# Estimates from a network trained on simulations for possibly hypothetical materials

Crystal, Space group, Functional, Remark, Estimated band gap [eV]
Sm2Te2S, R-3m, ML-hybrid DFT (HSE06), 4f levels left out, 1.31
ZrYAgSn, "F-43m, cubic", ML-DFT (r2SCAN), -, 0.00